A fitted model's guesses (not simulated directly):

compound  space group  theory  result
Sr2PdIrY4  Amm2  ML-r²SCAN  intraband plasma frequency 2.29 eV
Zr3CdB4  P-6m2  ML-r²SCAN  incompressibility 156 GPa